Neural-network predictions (not first-principles results)

Calculations on MgNi2Pt2 (C2/m, #12) with ML-DFT-r2SCAN yield a density of states at the Fermi level of 0.81 per eV per atom.

Calculations on ThMnRb (P-62m) with ML-DFT-r2SCAN yield a density of states at the Fermi level of 0.79 per eV per atom.

With ML-DFT-r2SCAN, we obtain for Sc3MnB3 (C2/m, #12) a density of states at the Fermi level of 0.425 per eV per atom.

With ML-DFT-r2SCAN, we obtain for PdNi6Sn6 (P6/mmm, #191) a density of states at the Fermi level of 0.467 per eV per atom.

Calculations on Ba2PtPdZn6 (R-3m, #166) with ML-DFT-r2SCAN yield a density of states at the Fermi level of 0.445 per eV per atom.

With ML-DFT-r2SCAN, we obtain for Rh2MnSb (C222_1, #20) a density of states at the Fermi level of 0.337 per eV per atom.

With ML-DFT-r2SCAN, we obtain for FeBiIr2O6 (Ama2, #40) a density of states at the Fermi level of 0.213 per eV per atom.

Calculations on BaSrAu3 (Cmcm, #63) with ML-DFT-r2SCAN yield a density of states at the Fermi level of 0.413 per eV per atom.